Learned estimates of DFT results for known or invented materials (not simulated directly)

With ML-r2SCAN and r2SCAN+rVV10, we obtain for Ag2P5Rb13 [P-3m1, No. 164] a static εr of 11.4.

With ML-r2SCAN and r2SCAN+rVV10, we obtain for Al2N6PSbZn2 [P21/m, No. 11] a static εr of 11.8.